Estimated by a model fitted to DFT

Ca3PN (110) [Pm-3m] with a CuGaS2 (101) [I-42d] overlayer was studied in ML-predicted r2SCAN+rVV10, where its work of interfacial separation equals 1.16 J/m². PtAl (100) [P213] with a TiSi2 (111) [Fddd] overlayer was studied in ML-predicted r2SCAN+rVV10, where its work of interfacial separation equals 2.61 J/m². Within ML-predicted r2SCAN+rVV10, I-42d AgAlSe2(110) on Fm-3m Mg2Sn(111) is found to have a work of interfacial separation of 0.68 J/m². Within ML-predicted r2SCAN+rVV10, Pm-3m Sc3InN(100) on F-43m TiPtSn(100) (remark: this method failed a lab check: work of separation) is found to have a work of interfacial separation of 2.72 J/m². Within ML-predicted r2SCAN+rVV10, Ca2Ga2O5 (010) [Ima2] with a LaNi2 (110) [Fd-3m] overlayer (remark: this method failed a lab check: work of separation) is found to have a work of interfacial separation of 2.11 J/m². Within ML-predicted r2SCAN+rVV10, Pm-3m Pd3Sn(100) on F-43m ZnS(100) (remark: this method failed a lab check: work of separation) is found to have a work of interfacial separation of 1.68 J/m². LaRhO3 (001) [Pnma] with a BaSrTi2O6 (100) [I4mm] [perovskite (110)] overlayer was studied in ML-predicted r2SCAN+rVV10, where its work of interfacial separation equals 2.03 J/m². Within ML-predicted r2SCAN+rVV10, Nb4O5 (101) [P42/nmc] with a CuTe (001) [Pmmn] overlayer is found to have a work of interfacial separation of 1.5 J/m². Within ML-predicted r2SCAN+rVV10, P6/mmm LaCu2(0001) on P63mc ZnS(10-10) [4H polytype] (remark: this method failed a lab check: work of separation) is found to have a work of interfacial separation of 1.44 J/m². Within ML-predicted r2SCAN+rVV10, Cd2GeAs4 (001) [Pnma] with a BN (110) [F-43m] overlayer is found to have a work of interfacial separation of 0.44 J/m². K2HgO2 (001) [I4/mmm] with a KNbO3 (100) [Amm2] overlayer was studied in ML-predicted r2SCAN+rVV10, where its work of interfacial separation equals 0.39 J/m². Pnma Ni2Ge(100) on Pm-3m LaZn(110) was studied in ML-predicted r2SCAN+rVV10, where its work of interfacial separation equals 2.76 J/m². Within ML-predicted r2SCAN+rVV10, BaTe (100) [Fm-3m] with a LaSn3 (111) [Pm-3m] overlayer (remark: this method failed a lab check: work of separation) is found to have a work of interfacial separation of 0.54 J/m². the Mo-terminated Mo3Si (110)/Ir (111) interface was studied in ML-predicted r2SCAN+rVV10 (remark: this method has passed no lab check, and failed one on pairs that react), where its work of separation (WoS) equals 5.2 J/m². C2/m TiO(20-1) on Fm-3m YP(100) was studied in ML-predicted r2SCAN+rVV10, where its work of interfacial separation equals 1.36 J/m². Within ML-predicted r2SCAN+rVV10, Mg (0001) [P63/mmc] with a TaO2 (110) [P42/mnm] overlayer is found to have a work of interfacial separation of 1.91 J/m².